Neural-network predictions for possibly hypothetical materials (not calculations)

Within ML-r2SCAN+rVV10 shifted to the HSE06 gap, C14H8CuF4N4O4 (space group P-1, triclinic) is found to have an onset of direct absorption at 10 per μm of 5.22 eV.

Within ML-r2SCAN shifted to the HSE06 gap, Cs2GdYMo4S16 (space group Pmm2) is found to have an onset of direct absorption at 10 per μm of 2.84 eV.

Within ML-r2SCAN+rVV10 shifted to the HSE06 gap, Ba2CrSbS5 (space group Cmc21, orthorhombic) is found to have an onset of direct absorption at 10 per μm of 2.29 eV.

K4AlF7 (space group C2/c, monoclinic) was studied in ML-r2SCAN+rVV10 shifted to the HSE06 gap, where its onset of direct absorption at 10 per μm equals 9.77 eV.

Within ML-r2SCAN+U shifted to the HSE06 gap, Ba2CuMgTi2F14 (space group C2/c) is found to have an onset of direct absorption at 10 per μm of 5.62 eV.

C6H8CuBr8O4 (space group Pnnm) was studied in ML-r2SCAN+rVV10 shifted to the HSE06 gap, where its onset of direct absorption at 10 per μm equals 3.65 eV.

Within ML-r2SCAN+U shifted to the HSE06 gap, TiFe2O6 (space group C2/m, monoclinic) is found to have an onset of direct absorption at 10 per μm of 2.40 eV.

C11H13N2O5PMn (space group P21, monoclinic) was studied in ML-r2SCAN+rVV10 shifted to the HSE06 gap, where its onset of direct absorption at 10 per μm equals 4.79 eV.

Ra3Se4 (space group P1) was studied in ML-r2SCAN shifted to the HSE06 gap+SOC, where its onset of direct absorption at 10 per μm equals 2.64 eV.

Within ML-r2SCAN+rVV10 shifted to the HSE06 gap, SrGe5Br12 (space group C2/m, monoclinic) is found to have an onset of direct absorption at 10 per μm of 3.75 eV.

Within ML-r2SCAN+rVV10 shifted to the HSE06 gap, Cu3TaTe4 (copper tantalum telluride) (space group P-1, triclinic) is found to have an onset of direct absorption at 10 per μm of 2.01 eV.

Within ML-r2SCAN shifted to the HSE06 gap, BaGa2(As2O7)2 (space group P-1) is found to have an onset of direct absorption at 10 per μm of 6.43 eV.

Within ML-r2SCAN+rVV10 shifted to the HSE06 gap, Ta2ORu4Br10 (space group P-1, triclinic) is found to have an onset of direct absorption at 10 per μm of 1.89 eV.

ZrSnSi2Se6 (space group P-31c) was studied in ML-r2SCAN+rVV10 shifted to the HSE06 gap, where its onset of direct absorption at 10 per μm equals 2.02 eV.

Ba6SrCa2V6O24 (space group R-3m, rhombohedral) was studied in ML-r2SCAN shifted to the HSE06 gap, where its onset of direct absorption at 10 per μm equals 5.34 eV.

RbSr4As2P (space group P4/mmm, tetragonal) was studied in ML-r2SCAN+rVV10 shifted to the HSE06 gap, where its onset of direct absorption at 10 per μm equals 2.45 eV.